Surrogate-model predictions

According to ML-r²SCAN+rVV10, R-3m As(0001) on P42/mnm MnF2(100) (remark: this method failed a lab check: work of separation) has a work per unit area to separate the interface into two free surfaces of 0.29 J m⁻². According to ML-r²SCAN+rVV10, hexagonal TaS<sub>2</sub> (0001) covered by cubic La (111) has a work per unit area to separate the interface into two free surfaces of 2.64 J m⁻². At the ML-r²SCAN+rVV10 level, tetragonal Zr<sub>3</sub>Si (100) covered by tetragonal Pd<sub>4</sub>Se (100) shows a work per unit area to separate the interface into two free surfaces of 4.92 J m⁻². According to ML-r²SCAN+rVV10, tetragonal RuO<sub>2</sub> (101) covered by hexagonal TiB<sub>2</sub> (0001) has a work per unit area to separate the interface into two free surfaces of 6.06 J m⁻².